# Machine-learning estimates

[ML-r²SCAN] trigonal Fr3 O14 V5 in P31m, no. 157: mean electron mass = 3.1 electron masses
[ML-r²SCAN] rhombohedral Ga1 O3 Tb1 in R3, no. 146: mean electron mass = 0.41 electron masses
[ML-r2SCAN+rVV10 with HSE06 band edges] Ag3NbSe2S2 in Cmm2, Ti on Nb's site, in the growth that favours it most (remark: further charges may be stable): formation energy with Fermi level in mid gap = 0.15 eV
[ML-r2SCAN+U] triclinic C7H10BrNO4S in P1, no. 1, T = 300 K: isotopically pure lattice thermal conductivity = 1.19 W/(m K)
[ML-r²SCAN] tetragonal As2 Co1 Ti5 in I4/mcm, no. 140: predicted band gap = 0.00 eV
[an ML model of a learned potential] amorphous Ga0.27Si0.15Te0.58: density = 4.69 g/cm³
[ML-r²SCAN] Tc in P63/mmc, dilute Si solute: heat of solution from its element = -0.81 eV
[ML-HSE06+SOC] junction between In0.875Al0.125As and Hg0.375Mg0.625Se on GaSb(001) (remark: this method failed a lab check): hole barrier from the first layer into the second = 0.85 eV
[ML-r2SCAN+rVV10] Bi3Se4 in bilayer form (remark: this method failed a lab check): work of separation = 0.315 J/m²
[an ML model of a dielectric-dependent hybrid+SOC] Sr0.5Pb0.5SnO3/BaZr0.5Ti0.5O3 on SrZr0.25Hf0.75O3(001) (remark: this method failed a lab check): hole barrier from the first layer into the second = 0.40 eV
[ML-RPBE] cubic As1 Ir1 Na1 in F-43m, no. 216, (210) surface plane: adsorption energy of H by RPBE = -0.41 eV
[ML-HSE] hexagonal Si in P6_3/mmc, no. 194, Li(i) (remark: further charges may be stable): transition level above valence band (+1/0) = 0.92 eV